Machine-learning estimates, not calculations

| formula | theory | remark | work of separation [J/m²] |
|---|---|---|---|
| CuAu(101) coating on nickel germanide (111) | ML-predicted r2SCAN+rVV10 | this method has passed no lab check, and failed one on pairs that react | 2.33 |
| magnesium sulfide (100) on a Sr₂In₂O₅(100) substrate | ML-predicted r2SCAN+rVV10 | - | 1.53 |
| tungsten mononitride (10-10) on an indium arsenide (100) substrate | ML-predicted r2SCAN+rVV10 | this method failed a lab check: work of separation | 0.55 |
| Pm-3m HoHg(100) on I-43d Y2C3(100) | ML-predicted r2SCAN+rVV10 | - | 2.77 |
| P4132 Ta3Al2C(100) on I41/a CaWO4(112) | ML-predicted r2SCAN+rVV10 | this method failed a lab check: work of separation | 1.7 |
| ScAl₃N₄(010) [wurtzite (11-20)] on a BiGaO₃(010) substrate | ML-predicted r2SCAN+rVV10 | - | 1.2 |
| calcium peroxide (001) on a SmSI(0001) substrate | ML-predicted r2SCAN+rVV10 | - | 0.27 |
| P63/mmc Re(0001) on P63/m Nb3S4(10-10) | ML-predicted r2SCAN+rVV10 | - | 2.22 |
| titanium disilicide (111) [Fddd] on a titanium monoboride (101) substrate | ML-predicted r2SCAN+rVV10 | - | 4.06 |
| barium zirconate (100) on a potassium niobate (100) substrate | ML-predicted r2SCAN+rVV10 | - | 1.04 |
| La(001) on Ga2O3(0001) (corundum structure) | ML-predicted r2SCAN+rVV10 | this method failed a lab check: a work of adhesion's change between two substrates | 2.66 |
| yttrium oxyfluoride (0001) on a sodium nitrate (0001) substrate | ML-predicted r2SCAN+rVV10 | - | 0.33 |
| AlTi₄N₃(0001) on a PtGeSe(010) substrate | ML-predicted r2SCAN+rVV10 | this method failed a lab check: work of separation | 3.25 |
| dititanium oxide (0001) on a lanthanum tristannide (111) substrate | ML-predicted r2SCAN+rVV10 | - | 2.84 |
| R-3m Ti5Al2C3(0001) on Pnma MoGe2(001) | ML-predicted r2SCAN+rVV10 | - | 3.94 |
| barium zirconate (100) on a cadmium tin phosphide (100) substrate | ML-predicted r2SCAN+rVV10 | - | 0.59 |